Task: estimate the ML-r²SCAN result for monoclinic Hf3Ti3V8Mo9Ir2 in P2/m, monoclinic.
Answer: ρ(300 K) 30.1 micro-ohm cm

Q: What does ML-GGA-PBEsol give for Sc2Pd5Sn in Pbam?
A: The ρ(300 K) is 35.8 micro-ohm cm.

Q: What does ML-GGA-PBEsol give for orthorhombic intermetallic Mg2Ta5Pd4 in Cmmm, orthorhombic?
A: The ρ(300 K) is 27.7 micro-ohm cm.

Q: What does ML-PBEsol with spin–orbit coupling give for tetragonal yttrium palladium silicide (YPd2Si2) in I4/mmm, tetragonal?
A: The ρ(300 K) is 14.7 micro-ohm cm.

Task: estimate the ML-r²SCAN result for rhombohedral scandium niobium tin selenide (Sc9Nb6Sn6Se25) in R-3m, rhombohedral.
Answer: ρ(300 K) 179 micro-ohm cm

Task: estimate the ML-PBEsol with spin–orbit coupling result for hexagonal mercury tantalum sulfide (HgTaS3) in P63/mmc, hexagonal.
Answer: ρ(300 K) 101 micro-ohm cm

Q: What does ML-r²SCAN give for Ba5Co5Zn in P21?
A: The ρ(300 K) is 132 micro-ohm cm.

Q: What does ML-r²SCAN give for rhombohedral intermetallic LaMgSn3Pd in R-3m, rhombohedral?
A: The ρ(300 K) is 41.9 micro-ohm cm.

Q: What does ML-r²SCAN give for orthorhombic intermetallic ScCuSn in Pnma, orthorhombic?
A: The ρ(300 K) is 39.9 micro-ohm cm.

Task: estimate the ML-r²SCAN result for CaSc2As2 in I4/mmm.
Answer: ρ(300 K) 53 micro-ohm cm

Q: What does ML-GGA-PBEsol give for hexagonal yttrium zinc palladium silicide (Y3ZnPd3Si2) in P-62m, hexagonal?
A: The ρ(300 K) is 46 micro-ohm cm.

Task: estimate the ML-r²SCAN result for orthorhombic hafnium copper nitride (Hf3CuN) in Cmcm, orthorhombic.
Answer: ρ(300 K) 52 micro-ohm cm

Task: estimate the ML-GGA-PBEsol result for cubic scandium hafnium carbide (Sc6Hf2C7) in Fm-3m, cubic.
Answer: ρ(300 K) 32.4 micro-ohm cm

Q: What does ML-r²SCAN give for monoclinic lithium tantalum nitride (Li2Ta5N7) in C2/m, monoclinic?
A: The ρ(300 K) is 92 micro-ohm cm.

Task: estimate the ML-GGA-PBEsol result for trigonal hafnium lead carbide (Hf2PbC3) in P-3m1, trigonal.
Answer: ρ(300 K) 27.1 micro-ohm cm

Task: estimate the ML-GGA-PBEsol result for tetragonal intermetallic FeSn2Pt7 in P4/mnc, tetragonal.
Answer: ρ(300 K) 35.8 micro-ohm cm

Task: estimate the ML-r²SCAN result for Ba4IrAg3 in Pm.
Answer: ρ(300 K) 63 micro-ohm cm

Task: estimate the ML-r²SCAN result for orthorhombic Ta5BW3C3 in Pnnm, orthorhombic.
Answer: ρ(300 K) 29.3 micro-ohm cm

Task: estimate the ML-PBEsol with spin–orbit coupling result for hexagonal intermetallic Sc2Tc3Ru in P63/mmc, hexagonal.
Answer: ρ(300 K) 63 micro-ohm cm

Task: estimate the ML-GGA-PBEsol result for cubic magnesium copper nitride (Mg3CuN) in Pm-3m, cubic.
Answer: ρ(300 K) 14.2 micro-ohm cm

Task: estimate the ML-r²SCAN result for MgRu2Ir3 in P4mm.
Answer: ρ(300 K) 14.0 micro-ohm cm

Task: estimate the ML-r²SCAN result for WRuB2 in Pmmn.
Answer: ρ(300 K) 19.9 micro-ohm cm

Task: estimate the ML-PBEsol with spin–orbit coupling result for LaMg33Pd2 in I41/amd.
Answer: ρ(300 K) 26.2 micro-ohm cm

Task: estimate the ML-r²SCAN result for orthorhombic intermetallic BaGa7Cu24 in Pmmm, orthorhombic.
Answer: ρ(300 K) 13.1 micro-ohm cm